# Approximate values from a learned model for possibly hypothetical materials (not calculations)

[ML-r2SCAN+rVV10 shifted to the HSE06 gap] RbMnAuSe₂ (Cmme): birefringence at 589 nm = 0.30
[ML-r2SCAN+U+rVV10 shifted to the HSE06 gap] GdI₃ (C2/m): birefringence at 589 nm = 0.048
[ML-r2SCAN+rVV10 shifted to the HSE06 gap] C₁₀H₁₆Ca₄F₂O₁₀ (P-1): birefringence at 589 nm = 0.052
[ML-r2SCAN+rVV10 shifted to the HSE06 gap] As4Ru7Se7S8 (Pmn21): birefringence at 589 nm = 0.47
[ML-r2SCAN shifted to the HSE06 gap] TlAg₂RhF₆ (R-3): birefringence at 589 nm = 0.026
[ML-r2SCAN+rVV10 shifted to the HSE06 gap] CsAlBr₄ (Pnma): birefringence at 589 nm = 0.0076
[ML-r2SCAN shifted to the HSE06 gap] BaAlSnH (P3m1): birefringence at 589 nm = 1.01
[ML-r2SCAN+U+rVV10 shifted to the HSE06 gap] FePtF₆ (C2/c): birefringence at 589 nm = 0.174
[ML-r2SCAN+rVV10 shifted to the HSE06 gap] Na₃Li₂NpCl₉ (P-3m1): birefringence at 589 nm = 0.0106
[ML-r2SCAN+rVV10 shifted to the HSE06 gap] RbZnAlAs₂ (Cmme): birefringence at 589 nm = 0.35
[ML-r2SCAN+U shifted to the HSE06 gap] SnSbF₆ (P-1): birefringence at 589 nm = 0.096
[ML-r2SCAN shifted to the HSE06 gap] Y(SH)S (P2₁/m): birefringence at 589 nm = 0.105
[ML-r2SCAN+rVV10 shifted to the HSE06 gap] Ba₂Ga₂GeP₂N₈ (Pmn2₁): birefringence at 589 nm = 0.059
[ML-r2SCAN shifted to the HSE06 gap] Ba2MgO2F2 (I4/mmm): birefringence at 589 nm = 0.030
[ML-r2SCAN+U shifted to the HSE06 gap] MnTiSb2O8 (Cmmm): birefringence at 589 nm = 0.26
[ML-r2SCAN+rVV10 shifted to the HSE06 gap] Zn₂Cu₂USe₅ (P-1): birefringence at 589 nm = 0.50
[ML-r2SCAN shifted to the HSE06 gap] Rb₃(SiO₃)F (Cm): birefringence at 589 nm = 0.0129
[ML-r2SCAN+U+rVV10 shifted to the HSE06 gap] Mg₃MnCl₈ (R-3m): birefringence at 589 nm = 0.035
[ML-r2SCAN+rVV10 shifted to the HSE06 gap] Be₄AlC₂N (P6₃mc): birefringence at 589 nm = 0.158
[ML-r2SCAN shifted to the HSE06 gap] Ba₃SrC₂O₈ (P-3m1): birefringence at 589 nm = 0.092
[ML-r2SCAN shifted to the HSE06 gap + SOC] Tl₃ZnBr₅ (I4/mcm): birefringence at 589 nm = 0.047
[ML-r2SCAN+U shifted to the HSE06 gap] Mg₂V₇O₁₂ (I4₁/amd): birefringence at 589 nm = 0.50
[ML-r2SCAN+U shifted to the HSE06 gap] SrNi(SO₄)₂ (R-3): birefringence at 589 nm = 0.0125
[ML-r2SCAN shifted to the HSE06 gap] K₆SnO₅ (I4mm): birefringence at 589 nm = 0.0236
[ML-r2SCAN shifted to the HSE06 gap] Cs₁₂NaIn₃Cu₈Cl₂₄ (P1): birefringence at 589 nm = 0.032
[ML-r2SCAN shifted to the HSE06 gap] CuAl₄Sb₃Te₂ (I-4m2): birefringence at 589 nm = 0.045
[ML-r2SCAN shifted to the HSE06 gap] CsCa2P3O10 (Pbcn): birefringence at 589 nm = 0.0106
[ML-r2SCAN+rVV10 shifted to the HSE06 gap] RbKI2 (R-3m): birefringence at 589 nm = 0.0024
[ML-r2SCAN shifted to the HSE06 gap] Be2HgP2Se4S4 (P-1): birefringence at 589 nm = 0.228
[ML-r2SCAN+rVV10 shifted to the HSE06 gap] NaIn₂ScBr₄ (P2/m): birefringence at 589 nm = 0.38
[ML-r2SCAN shifted to the HSE06 gap] AgMoS₂(PS₄) (P2₁/c): birefringence at 589 nm = 0.43
[ML-r2SCAN+rVV10 shifted to the HSE06 gap] LaYPo2I2 (R3c): birefringence at 589 nm = 0.43